Surrogate-model predictions

Task: estimate the estimated HSE06 result for the complex formed by a substitutional Si impurity at the Hf site and a substitutional W impurity at the Hf site in ferroelectric orthorhombic HfO2.
Answer: binding energy (positive if they attract) (Si_Hf(0) + W_Hf(+1) → Si_Hf–W_Hf(+1)) 0.45 eV